Calculated results with some random noise added

## diamond cubic Si, nearest-neighbour configuration of a single Se atom replacing Si and interstitial Cl
approximate HSE06 results
neutral binding energy: 1.43 eV

## SiO2, mobile interstitial Cr carrying total charge +2, α-quartz, unpaired electrons: 4
approximate r2SCAN results
diffusion barrier (along [0 0 1]): 0.1 eV

## 4H-SiC, complex of Ge on the Si site and S replacing a C atom
approximate HSE06 results
transition level above valence band (+2/+1): 2.56 eV

## diamond, As atom occupying a C site paired with As in place of one C atom
approximate HSE06 results
remark: As_C–As_C(-1) has rearranged away from the named sites; the host may rearrange around As_C–As_C(-1); As_C–As_C(-1) may not be converged
defect-pair binding energy for As_C(0) + As_C(0) + e⁻ → As_C–As_C(-1): 2.18 eV